Estimates, from a fitted model

Columns: ML-estimated bandgap [electron volts]; ML-estimated melting point [kelvins]; ML-estimated static dielectric constant; ML-estimated average volume per atom [Å³ per atom]
Li2Fe4O7 is 1.9 1500 18.8 10.0
orthorhombic PdS1.9Te0.1 (Pbca) is 0.8 980 15.2 19.6
Tm0.2Er0.8VO4 is 3.7 2000 11.2 13.1
Pna21 ZnCoPS4 is 2.2 1200 9.4 20
TlCuSiHgS4 is 1.9 1000 17.9 22
Cs2SnBr0.49Cl5.51 is 4.2 790 6.5 31
CoC2(ON)2 is 3.9 790 5.4 13.0
Y(NS3)3 is 2.5 580 6.9 23
tetragonal Cu2CdI4 (I-42m) is 2.8 730 6.9 33
tetragonal PbW0.85Te0.15O4 (I4_1/a) is 4.0 1300 25.7 15.1
Na4Cd0.08Hg0.92Sb2 is 1.0 850 11.9 32
La2AsNiF6 is 1.8 1400 12.0 14.9
Eu7(SnS3)5 is 1.4 1400 15.7 25
Ga1.7Sb0.3Te0.3 is 0.70 660 23.4 24
Tm2MgS4 is 3.3 1900 11.5 24
Bi12SnSe2O18 is 2.5 1200 44.1 17.2
C0.1Si2.9N4 is 5.4 2100 7.8 10.9
Li0.8Ag0.2BiSe1.2O0.4Te0.4 is 0.62 980 72 23
Ge0.31TePb0.69 is 0.37 970 254 32
Mn0.19TePb0.81 is 0.47 1100 115 32
Mg0.9Ba0.1Se is 3.6 1600 12.9 24
Ba5.94Mg0.06Cr2S10 is 1.3 1600 13.7 26
SrZn1.94Cd0.06Sb2 is 0.21 1200 21.5 27
Gd7V2InO17 is 3.2 2000 19.4 13.5